Task: estimate the ML-r²SCAN+rVV10 result for Cu(111) on PbF2(111) (fluorite structure) (remark: this method failed a lab check).
Answer: work of separation 0.65 J/m²

Q: What does ML-r²SCAN give for V_Se (q = 0) in hexagonal SeTa in No. 194 (Se-rich)?
A: The formation energy is 2.58 eV.

Q: What does ML-r²SCAN give for a single Si ↔ Hg site swap in tetragonal Hg2O4Si in No. 122 (charge: 0)?
A: The energy to exchange two nearby atoms is 3.66 eV.

Task: estimate the ML-r²SCAN+rVV10 with HSE06 band edges result for Ag(001) on Nb2O5(110) (B-type pentoxide structure).
Answer: electron barrier 1.12 eV

Q: What does ML-r²SCAN give for a monoclinic Mg8Mn3N8(010) slab in No. 12?
A: The work function is 3.40 eV.

Task: estimate the ML-HSE06 with spin–orbit coupling result for the interface of Al0.875Ga0.125As0.6875P0.3125 with In0.0625Al0.3125Ga0.625P, (001) orientation, at the in-plane lattice constant of In0.3125Al0.6875P (remark: this method failed a lab check).
Answer: hole barrier from the first layer into the second -0.06 eV

Q: What does ML-r²SCAN give for an amorphous SiO2/HfO2 stack with an oxide layer whose cations are 50% cerium and 50% thallium (remark: a learned potential made the glass; this method failed a lab check; the HfO2 is largely crystalline)?
A: The threshold shift is -0.683 V.

Task: estimate the ML-r²SCAN result for Pt in dilute solid solution in cubic wolfram in No. 229.
Answer: heat of solution from its element 0.93 eV

Q: What does ML-HSE06 give for a monoclinic AgS2Y(001) slab in No. 10 (from the bulk band edges)?
A: The ionization energy is 5.82 eV.

Task: estimate the ML-r²SCAN+rVV10, averaged at 300 K result for tetragonal B2O5Ti in No. 136.
Answer: mean hole mass 1.82 mₑ

Task: estimate the ML-r²SCAN with HSE06 band edges result for the ZnO (000-1)–YGa interface (remark: this method failed a lab check).
Answer: electron barrier -0.17 eV

Task: estimate the ML-r²SCAN result for a solid solution of yttrium in gold at a temperature of 450 K.
Answer: free energy of segregation to grain boundaries -0.48 eV

Q: What does ML-r²SCAN+rVV10 with HSE06 band edges give for the Sn (101)/monolayer BiOBr junction (remark: this method failed a lab check)?
A: The electron barrier is -0.35 eV.

Q: What does ML-r²SCAN with HSE06 band edges give for Sc_Zn in monoclinic La2O6PtZn in No. 14 (remark: further charges may be stable)?
A: The transition level above valence band (0/-1) is 2.57 eV.

Task: estimate the ML-r²SCAN+rVV10 result for BiNbO4 in P-1.
Answer: shear modulus 52 GPa

Task: estimate the ML-r²SCAN result for cubic LiTe3 in No. 229.
Answer: formation energy -0.35 eV/atom

Q: What does ML-HSE06 give for a-Se-Sb-Te-Ge (28 at.% Sb, 16 at.% Te and 14 at.% Ge, balance Se) (remark: a learned potential made the glass)?
A: The estimated gap without tail states is 1.71 eV.

Task: estimate the ML-r²SCAN+rVV10 result for a film of Pt3Ge2 (001) on FeNi3 (100) (remark: this method failed a lab check).
Answer: work of separation 3.48 J/m²

Task: estimate the ML-r²SCAN result for SrLu2Fe31Cu4 in P-1.
Answer: shear modulus 53 GPa

Q: What does ML-HSE06 give for a hexagonal NbRbSSe(10-12) slab in No. 186 (from the bulk band edges)?
A: The ionization energy is 3.13 eV.

Task: estimate the ML-r²SCAN+rVV10 result for amorphous lutetium hafnium aluminum lanthanum oxide (Hf/(Lu+Hf+Al+La) = 0.24, Al/(Lu+Hf+Al+La) = 0.19, La/(Lu+Hf+Al+La) = 0.18) (remark: a learned potential made the glass).
Answer: formation energy -3.66 eV/atom

Task: estimate the ML-r²SCAN result for an orthorhombic CuPdTe(010) slab in No. 62.
Answer: adsorption energy of H by r2SCAN 0.13 eV

Q: What does ML-r²SCAN give for tetragonal ErRu2V2 in No. 139?
A: The plasma frequency is 3.39 eV.

Task: estimate the ML model of a dielectric-dependent hybrid with spin–orbit coupling result for β-In0.25Ga1.75O3/β-Al0.75Ga1.25O3 on β-Al0.25Ga1.75O3(001) (remark: this method failed a lab check).
Answer: electron barrier from the first layer into the second 0.83 eV

Task: estimate the ML-r²SCAN result for a tetragonal InLaLi2Se4(213) slab in No. 121.
Answer: ionization energy 5.62 eV

Task: estimate the ML-HSE06 result for monoclinic AgB2Ba2O6 in No. 12.
Answer: estimated band gap 1.58 eV

Q: What does ML-r²SCAN give for hexagonal CdZn15 in No. 187?
A: The plasma energy in r2SCAN is 7.82 eV.

Q: What does ML-HSE06 with spin–orbit coupling give for Cd0.3125Mg0.6875Se/ZnTe on Hg0.375Zn0.625Se(001) (remark: this method failed a lab check)?
A: The electron barrier from the first layer into the second is 0.83 eV.

Task: estimate the ML-PBEsol result for hexagonal Al3CTi5 in No. 193.
Answer: bulk modulus 130 GPa

Task: estimate the ML-r²SCAN result for the β-Ga2O3 (-201)–TaSi2 interface.
Answer: interface energy 0.18 J/m²

Q: What does ML-HSE06 with spin–orbit coupling give for the interface of Mg0.8125Hg0.1875S with In0.375Ga0.625P0.9375Sb0.0625, (001) orientation, at the in-plane lattice constant of GaAs (remark: this method failed a lab check)?
A: The hole barrier from the first layer into the second is -1.66 eV.

Q: What does an ML model of a dielectric-dependent hybrid with spin–orbit coupling give for the interface of Pb0.5Ba0.5HfO3 with Bi0.5Y0.5ScO3, (001) orientation, at the in-plane lattice constant of Sr0.5Ca0.5SnO3 (remark: this method failed a lab check)?
A: The hole barrier from the first layer into the second is -0.43 eV.